Surrogate-model predictions for real and hypothetical materials (not first-principles results)

Task: estimate the ML-r2SCAN+rVV10 result for a neutral Cl vacancy in FrBrCl3 [P1].
Answer: change of the net moment by a vacancy 0.932 μB

Task: estimate the ML-r2SCANh result for a neutral N vacancy in Ga27As26N [F-43m].
Answer: change of the net moment by a vacancy 0.004 μB